Output of a DFT surrogate for possibly hypothetical materials (not calculations)

When trigonal intermetallic Sc₆Ni₇Sn₃₀Pd₂₂ (P3m1) is calculated with ML-r²SCAN, the maximum Drude plasma frequency is 4.54 eV.
We ran ML-r2SCAN+U shifted to the HSE06 gap on trigonal Ni₃CaU₂O₉ (nickel calcium uranium oxide) (P3̄m1) and found that its ordinary refractive index at 589 nm is 2.18.
We ran ML-GGA-PBEsol on rhombohedral RuNiAl₄N₆ (ruthenium nickel aluminum nitride) (R3m) and found that its magnitude of the spin polarisation P at the Fermi energy is 4.0 %.
When TaCu4Ge2 (P42/mnm) is calculated with ML-r²SCAN, the N(E_F) is 0.325 per eV per atom.